Machine-learning estimates (not calculations)

Calculations on monoclinic NdAgY (C2/m) with ML-r2SCAN yield a mean interband ε2 from 800 to 2500 nm of 37.
With ML-r²SCAN shifted to the HSE06 gap, we obtain for cubic Ga5Lu3O12 (Ia-3d) a Abbe number of 50.
Calculations on the (111) facet of orthorhombic Tl5Hf3 (Cmcm) with ML-r2SCAN yield a tensile surface stress averaged over directions of 1.9 N/m.
Calculations on La6SnAs2Se3 (C2/m) with ML-r²SCAN+rVV10 yield an interband ε2 (1 eV) of 3.8.
Calculations on monoclinic IrOsSiP7 (Pc) with ML-r²SCANh yield a volume of 16 Å³/atom.
With ML-r²SCAN shifted to the HSE06 gap + spin-orbit coupling, we obtain for orthorhombic NiMgTe2 (C2221) a refractive index at 589 nm (along c) of 3.3.
With ML-r²SCAN+rVV10, we obtain for triclinic C10H8TiN6O4S2 (P-1) a vibrational free energy (200 K) of 165 meV/atom.
With ML-r²SCAN+rVV10, we obtain for triclinic Sr15MnTe19Pb3 (P1) a largest atomic moment of 5 μB.
With ML-r²SCAN shifted to the HSE06 gap, we obtain for Ca2YNbO6 (Pn-3) a refractive index at long wavelengths of 2.0.
Calculations on Mn5Ni3Ru5Pt2W5 (P3m1) with ML-r2SCAN yield an interband ε2 (0.75 eV) of 62.
With ML-r²SCAN+rVV10, we obtain for Fm-3m Ir2P(100) on P63/mmc WS2(0001) a shortest distance across of 2.4 Å.
With ML-r²SCAN with HSE06 band edges, we obtain for a substitutional fluorine impurity at the sulfur site (F_S) in orthorhombic Ag8GeS6 (at the allowed chemical potentials that minimize its formation energy) (remark: further charges may be stable) a formation energy with Fermi level at valence band top (charge -1) of 2.8 eV.
With ML-r²SCAN shifted to the HSE06 gap, we obtain for LiK2In3F12 (R-3m) an estimated onset above band gap of 0.20 eV.
With ML-r²SCAN+rVV10, we obtain for a neutral missing indium atom (v_In) in trigonal InSiS3 (P-31m) (In-rich regime) a change of net moment of 1.0 μB.
With ML-r2SCAN, we obtain for MnNi6Al (P4/mmm) a size of the spin polarisation at Fermi level of 32 %.
With ML-r²SCAN+rVV10 shifted to the HSE06 gap, we obtain for P13H11MgO5 (P-1) an onset of direct absorption at 10 per μm of 3.9 eV.